Machine-learning estimates, not calculations

At the estimated HSE06 level, an extra Na atom between lattice sites in the first coordination shell of substitutional I on the Si site in 4H-SiC shows a reaction energy gain for I_Si(+2) + Na_i(+1) → I_Si–Na_i(+3) of -0.63 eV.
At the estimated HSE06 level, Si on the N site beside a Nb_Si substitution in β-Si3N4 shows a complex binding energy with E_F at mid-gap of 1.07 eV.
At the estimated HSE06 level, As on Zn's site next to interstitial H in zinc-blende ZnTe shows a binding energy (positive if they attract) (As_Zn(+1) + H_i(+1) → As_Zn–H_i(+2)) of 0.09 eV.
At the ML-estimated HSE06 level, Pd on C's site next to interstitial vanadium (V, which isn't a vacancy) in C (space group Fd-3m) (remark: shallow levels aren't counted) shows a transition level above valence band (+2/+1) of 0.62 eV.
According to ML-HSE06, Y substituting for Zr and one Cu atom in place of a host Hf atom on neighbouring sites in HfZrO4 (space group Pc) (an ordered alloy) has a binding energy for Cu_Hf(-2) + Y_Zr(-1) → Cu_Hf–Y_Zr(-3) of -0.06 eV.
At the ML-estimated HSE06 level, the nearest-neighbour configuration of one Na atom in an interstitial position and Zn occupying one Mg site in rock-salt MgO shows a binding energy of the +2 complex of -0.2 eV.
According to estimated HSE06, Nb at a site normally held by Si immediately neighbouring a single H interstitial in α-quartz SiO2 (remark: shallow levels aren't counted) has a transition level below conduction band (+2/+1) of 4.5 eV.
At the surrogate HSE06 level, the Ba_Ti substitutional defect and Al occupying one Ti site on neighbouring sites in tetragonal SrTiO3 shows a charge-conserving binding energy for Al_Ti(-1) + Ba_Ti(0) → Al_Ti–Ba_Ti(-1) of 0.54 eV.
According to surrogate HSE06, gallium at a tin site beside carbon at an oxygen site in rutile SnO2 (space group P42/mnm) (remark: shallow levels aren't counted) has a transition level above valence band (+3/+1) of 2.05 eV.
At the surrogate r2SCAN level, vacancy-assisted Ni on Ge sites (with V_Ge), q = 0 in Ge (diamond-cubic) shows a diffusion barrier of 1.13 eV.
According to ML-HSE, K in an interstitial position next to vanadium in an interstitial position in ZnO (remark: shallow levels aren't counted) has a (3+/2+) CTL above the VBM of 1.45 eV.
At the ML-predicted HSE06 level, an In_W substitution next to Li at a W site in bulk 2H-WSe2 shows a binding energy (positive if they attract) (In_W(-1) + Li_W(0) → In_W–Li_W(-1)) of 0.98 eV.
At the ML-r2SCAN level, vacancy-assisted P on Se sites (with V_Se) in the -1 charge state in zinc-blende ZnSe shows a hopping barrier for long-range diffusion of 2.28 eV.
According to ML-predicted HSE06, O on As's site next to Zr on Ga's site in zinc-blende GaAs (remark: shallow levels aren't counted) has a transition level below conduction band (+2/0) of 0.91 eV.
At the ML-estimated HSE06 level, the nearest-neighbour pair of one N atom in place of a host B atom and substitutional Ca on the B site in hexagonal BN (remark: shallow levels aren't counted) shows a transition level above valence band (+1/0) of 1.8 eV.
At the ML-predicted HSE06 level, Re in place of one In atom paired with a Cr_i interstitial in bixbyite In2O3 shows a binding energy (positive if they attract) (Fermi level at the host's own trapped hole's level) of -3.64 eV.
At the estimated HSE06 level, As on O's site next to Si on Zr's site in monoclinic ZrO2 (remark: shallow levels aren't counted) shows a +1/-1 level, VBM-referenced of 2.64 eV.
At the surrogate HSE06 level, F-site Cl with an adjacent F vacancy with charge +1 in CaF2 (fluorite-type) shows an activation energy for migration of 1.69 eV.
At the estimated HSE06 level, interstitial Mn with the Cd vacancy as its nearest neighbour in zinc-blende CdTe (remark: shallow levels aren't counted) shows a thermodynamic 0/-1 level above the valence band of 0.88 eV.
According to ML-estimated HSE06, a nearest-neighbor pair of a cobalt interstitial and the lanthanum vacancy in hexagonal La2O3 (remark: shallow levels aren't counted) has a ε(-3/-4) − E_V of 5.24 eV.
According to ML-HSE06, the Fe_Ga-Se_N complex in wurtzite GaN (space group P63mc) has a E_B (neutral) of 1.39 eV.
According to ML-predicted HSE06, Be on In's site next to interstitial H in InGaZnO4 (space group P2/m) (an ordered alloy) (remark: shallow levels aren't counted) has a thermodynamic charge transition level (+1/0) from the valence band of 0.28 eV.
At the ML-predicted HSE06 level, a nearest-neighbor pair of a Co interstitial and an O_Si substitution in c-Si (remark: shallow levels aren't counted) shows a thermodynamic charge transition level (+1/0) from the valence band of 0.61 eV.
According to ML-HSE06, a complex of a Be_Si substitution and Ga in place of one Si atom in hafnon, HfSiO4 has a binding energy for all-neutral constituents of 0.92 eV.